Estimated by a model fitted to DFT

| Crystal | Method | Remark | Work of separation [J/m²] |
|---|---|---|---|
| P4/mcc NbTe4(100) on R-3m MgAl2Se4(0001) | estimated r2SCAN+rVV10 | this method failed a lab check: work of separation | 0.23 |
| hexagonal nickel antimonide (0001) on top of cubic palladium diantimonide (100) | estimated r2SCAN+rVV10 | - | 2.23 |
| hexagonal technetium(0001) on top of cubic titanium carbide (100) | estimated r2SCAN+rVV10 | - | 3.77 |
| tetragonal CoPt(001) on top of hexagonal praseodymium(0001) | estimated r2SCAN+rVV10 | - | 4.07 |
| cubic MgAu(110) on top of tetragonal iridium oxide (100) | estimated r2SCAN+rVV10 | - | 3.21 |
| orthorhombic cobalt digermanide (111) on top of tetragonal tin(110) | estimated r2SCAN+rVV10 | - | 1.6 |
| cubic LaMg3(100) on top of cubic HoHg(100) | estimated r2SCAN+rVV10 | - | 2.36 |
| orthorhombic scandium monogermanide (010) on top of tetragonal niobium phosphide (001) | estimated r2SCAN+rVV10 | - | 2.94 |
| titanium disilicide (010) [Fddd] on top of cubic VFeSb(110) | estimated r2SCAN+rVV10 | this method failed a lab check: work of separation | 3.12 |
| hexagonal LaCu2(0001) on top of hexagonal titanium aluminum carbide 312 (0001) | estimated r2SCAN+rVV10 | - | 3.85 |
| hexagonal tungsten carbide (11-20) on top of trigonal strontium metaantimonate (10-11) | estimated r2SCAN+rVV10 | this method failed a lab check: work of separation | 2.75 |
| trigonal zirconium ditelluride (0001) on top of orthorhombic Fe3Al2Si4(010) | estimated r2SCAN+rVV10 | - | 1.05 |